Estimated by a model fitted to DFT

B1 ThSe(100) deposited on NaCl-type NdN(100) by ML-r2SCAN+rVV10 (remark: this method failed a lab check: work of separation) -> ideal work of separation 0.9 J/m²
B2 PrCd(111) deposited on orthorhombic P₂O₅(100) by ML-r2SCAN+rVV10 (remark: this method failed a lab check: work of separation) -> ideal work of separation 1 J/m²
tetragonal TaO₂(100) deposited on HfO₂(001) (Pbca) by ML-r2SCAN+rVV10 (remark: this method failed a lab check: work of separation) -> ideal work of separation 2.1 J/m²
cubic NbC(100) deposited on cubic MgPd(111) by ML-r2SCAN+rVV10 -> ideal work of separation 2.2 J/m²
cubic La(110) deposited on bcc Cr(100) by ML-r2SCAN+rVV10 -> ideal work of separation 2.2 J/m²
P63/mmc Mo2GaC(0001) on Pmmn Cu3Sn(100) by ML-r2SCAN+rVV10 -> ideal work of separation 3.8 J/m²
cubic Tl₂PtCl₆(111) deposited on rhombohedral TlErS₂(0001) by ML-r2SCAN+rVV10 -> ideal work of separation 0.2 J/m²
cubic YB₆(110) deposited on C11b TaNi₂(001) by ML-r2SCAN+rVV10 -> ideal work of separation 4 J/m²